Surrogate-model predictions

Crystal; Space group; System; Method; Remark; Result
wurtzite AlN; P63mc; substitutional La on the Al sublattice next to S at a N site; ML-predicted HSE06; -; binding energy of the complex formed via La_Al(0) + S_N(0) → La_Al–S_N(0) 0.23 eV
bixbyite In2O3; Ia-3; Y on In's site next to interstitial O; ML-HSE06; -; charge-neutral pair binding energy 0.48 eV
HfZrO4; Pc; Li_Zr-Mn_i complex, an ordered alloy; surrogate HSE06; -; neutral binding energy 7.37 eV
molybdenite (MoS2); P63/mmc; single Cl interstitial in the first coordination shell of Zr substituting for Mo; ML-estimated HSE06; -; reaction energy gain for Zr_Mo(-2) + Cl_i(+1) → Zr_Mo–Cl_i(-1) 1.3 eV
LiTaO3; R3c; vacancy-mediated bromine diffusion, rhombohedral, on O's site, paired with a vacancy of O, charge +1; surrogate r2SCAN; -; diffusion barrier 3.53 eV
hafnon, HfSiO4; -; Ni interstitial beside B on the Si site; surrogate HSE06; shallow levels aren't counted; transition level above valence band (+1/0) 3.23 eV
monoclinic ZrO2; -; complex of Sb replacing a Zr atom and a H interstitial; ML-predicted HSE06; -; binding energy (attraction positive) for Sb_Zr(-1) + H_i(-1) → Sb_Zr–H_i(-2) 0.04 eV
Si; -; interstitial Hf, q = +4, diamond-cubic; ML-HSE06; -; activation energy for migration 1.62 eV
bixbyite Y2O3; -; Ti on Y's site next to interstitial F; ML-HSE06; -; binding energy, neutral complex from neutral partners 3.13 eV
zinc-blende InP; F-43m; Re on In's site next to Si on In's site; estimated HSE06; -; binding energy (positive if they attract) (Fermi level at the conduction band's bottom) 0 eV
alpha-SnO; P4/nmm; interstitial Cu atom next to the N interstitial; ML-predicted HSE06; shallow levels aren't counted; transition level below conduction band (+2/0) 0.59 eV
InGaZnO4; P2/m; first-neighbour pair formed by interstitial F and Fe on the Zn sublattice, an ordered alloy; ML-predicted HSE06; shallow levels aren't counted; +1/0 charge-state transition energy above the VBM 0.68 eV
TiO2; -; -3 state of Sb(Ti) diffusing via V(Ti), rutile; ML-predicted r2SCAN; -; migration energy 2.19 eV
MgO; Fm-3m; C migration by the vacancy mechanism, rock-salt, on Mg's site, paired with a vacancy of Mg, charge 0; ML-estimated r2SCAN; -; migration barrier 2.86 eV
h-BN; P63/mmc; Ge substituting for B and the H_i defect side by side; ML-predicted HSE06; shallow levels aren't counted; E_C − ε(+2/0) 4.31 eV
alpha-Al2O3; R-3c; Nb on the Al sublattice and B occupying one Al site side by side; ML-predicted HSE06; shallow levels aren't counted; +2/+1 ionization level above the VBM 3.91 eV
2H-WSe2; -; 1NN complex of C at a site normally held by Se with the S-on-Se substitution; surrogate HSE06; shallow levels aren't counted; 0/-1 level below the conduction band minimum 0.96 eV
wurtzite GaN; P63mc; chlorine at a nitrogen site paired with a Si_Ga substitution; surrogate HSE06; -; neutral binding energy 0.13 eV
monoclinic HfO2; -; Se on O's site next to Sn on Hf's site; ML-estimated HSE06; -; complex binding energy with E_F at mid-gap 0.61 eV
hexagonal La2O3; -; P_La-Zr_La pair; ML-HSE06; shallow levels aren't counted; energy of the -1/-2 transition above the valence band top 4.65 eV
α-quartz SiO2; -; P_Si-Na_i pair; ML-estimated HSE06; -; reaction energy gain for P_Si(-1) + Na_i(+1) → P_Si–Na_i(0) 1.98 eV
diamond; -; mobile interstitial Sb in the +1 charge state; ML-estimated HSE06; -; energy barrier for diffusion (excluding formation) 5.55 eV
Si3N4; P63/m; interstitial C diffusion, β-phase, charge +2; surrogate HSE06; -; migration barrier 1.03 eV
zinc-blende GaAs; -; selenium replacing an arsenic atom next to a manganese interstitial; ML-estimated HSE06; shallow levels aren't counted; E_C − ε(+1/0) 0.1 eV